{"compound": "BaPd(010)/VP(10-11) [P-6m2] interface", "method": "ML-r2SCAN+rVV10", "shortest film–substrate distance [Å]": 2.55}
{"compound": "Gd2HgS4", "space_group": "I-42d", "method": "ML-DFT (r2SCAN)", "formation energy with SOC [eV/atom]": -1.69}